Output of a DFT surrogate for materials that may not exist:

When AlSn2 (Pnnm, no. 58) is calculated with ML-r²SCAN, the shear wave velocity is 1.73 km s⁻¹.
When K2ZnCuF6 (Fm-3m, no. 225) is calculated with ML-r²SCAN, the shear wave velocity is 2.81 km s⁻¹.
When GeCr3(AsO4)6 (P1) is calculated with ML-r2SCAN+U, the shear wave velocity is 3.29 km s⁻¹.
We ran ML-r²SCAN on Mn4ZnP4Ru2 (P-421m) and found that its shear wave velocity is 3.16 km s⁻¹.
We ran ML-r²SCAN on Cd3SrO4 (Pm-3m) and found that its shear wave velocity is 2.74 km s⁻¹.
We ran ML-r²SCAN on SrHoMg4Zn6In (Pnma, no. 62) and found that its shear wave velocity is 2.52 km s⁻¹.
When SrPd2Al4As (P4/nmm, no. 129) is calculated with ML-r²SCAN, the shear wave velocity is 2.74 km s⁻¹.
When Sr2TmAg4BiO8 (Cm, no. 8) is calculated with ML-r²SCAN, the shear wave velocity is 1.85 km s⁻¹.